Surrogate-model predictions

compound, theory, remark, work per unit area to separate the interface into two free surfaces [J/m²]
Mo5Ge3 (101) (I4/mcm) deposited on ZrS2 (0001) (P-3m1), ML-r²SCAN+rVV10, this method failed a lab check: work of separation, 1.37
I-42d CaGeN2(001) on F-43m CuCl(110), ML-r²SCAN+rVV10, -, 1.26
F-43m InSb(110) on Pm-3m Ca3PN(110), ML-r²SCAN+rVV10, -, 1.13
Pm-3m Pd3Sn(110) on P21/m ZrTe3(10-1), ML-r²SCAN+rVV10, -, 2.04